Compound  Space group  Functional  Result
NaCa2Cl5  C2/c  ML-r2SCAN  hydrostatic pressure coefficient of the energy gap 32 meV/GPa
La2Al3Cu8Ge5Pd6  #25  ML-r2SCAN  450 nm reflectance 47.3 %
YAl3(BO3)4  #155  ML-r2SCAN shifted to the HSE06 gap  refractive index along the c axis at 589 nm 1.68
La3Sm4Ge10As4Rh10  #38  ML-r2SCAN  phonon contribution to the Helmholtz free energy (T = 298 K) -30 meV/atom
C6H12CoBr8O8  #2  ML-r2SCAN+rVV10 shifted to the HSE06 gap  birefringence (λ = 589 nm) 0.175
Yb3Rh8B6  Fmm2  ML-r2SCAN  C66 87.6 GPa
Sc2GeSe  P4/mmm  ML-r2SCAN+rVV10  minimum plasma frequency 2.61 eV
Ta6Al2GaPd27  #123  ML-r2SCAN  C44 99.6 GPa
ZnMn3Nb2O9  #158  ML-r2SCAN+U  upper limit of the phonon spectrum 804 cm⁻¹
Ce2Fe15Al2N3  #166  ML-r2SCAN  modulus of the electron spin polarization P(EF) 37.9 %
Sb2TeSe2  #165  ML-r2SCAN  modulus of elasticity 42.8 GPa
P-6m2 MoP(10-10) on Fm-3m TmN(100)  -  ML-r2SCAN+rVV10  d_min (film–substrate) 2.43 angstrom